Machine-learning estimates for possibly hypothetical materials (not calculations).

ML-HSE06 + SOC gives the Ge₁₋ₓBiₓ (x = 0.09375)–Al₀.₈₇₅Ga₀.₁₂₅As₀.₈₁₂₅P₀.₁₈₇₅ heterointerface, (001) orientation, at the in-plane lattice constant of GaAs (remark: this method failed a lab check) a VBM of the first layer relative to the second layer of 1.39 eV.
an ML model of a dielectric-dependent hybrid + SOC gives the LaₓY₁₋ₓScO₃ (x = 0.5)–AgTaₓNb₁₋ₓO₃ (x = 0.5) heterointerface, (001) orientation, at the in-plane lattice constant of SrZr₀.₅Sn₀.₅O₃ (remark: this method failed a lab check) a VBM of the first layer relative to the second layer of -0.75 eV.
ML-r²SCAN with HSE06's shift gives non-crystalline aluminum barium boron oxynitride (Al₀.₅₉Ba₀.₃₅B₀.₀₆O₀.₇₆₂N₀.₃₇₅) (remark: a learned potential made the glass; this method failed a lab check) a predicted E_Tauc of 3.69 eV.
ML-r²SCAN gives a film of V₃Ir on O-terminated diamond(001) an interface energy of -3.14 J/m2.
ML-r²SCAN+rVV10 predicts that ML PtTe₂ contacted by In(101) has an ideal work of separation (unrelaxed) of 0.57 J/m2.
ML-r²SCAN predicts that Ni and Mo on each other's sites in Ni₁₄CoMo in Amm2 (charge: 0) has a formation energy of a close antisite pair of -0.08 eV.
ML-r²SCAN predicts that non-crystalline In₀.₃₆Sn₀.₂₄Ge₀.₂Si₀.₂O₁.₈₂ (remark: a learned potential made the glass) has a total dielectric constant (electronic + ionic) of 11.3.
ML-r²SCAN gives In₂CrTi₅ in I4/mcm a ΔEf of -0.09 eV atom⁻¹.
ML-r²SCAN+rVV10 predicts that Ho₂₁Cs₆S₃₄I in C2/m has a hole effective mass mh* of 2.45 m_0.
ML-r²SCAN with HSE06 band edges predicts that a film of TiOs on AlP(110) (remark: this method failed a lab check) has an n-SBH of 0.55 eV.
ML-r²SCAN and HSE06 gives Ca₄ZrGe₃Bi₄O₂₄ in P3̄1c an electronic part of the relative permittivity (εel) of 3.86.
ML-r²SCAN gives a (1 0 0)-oriented surface of CaGeN₂ in Pna2₁ an IP of 3.73 eV.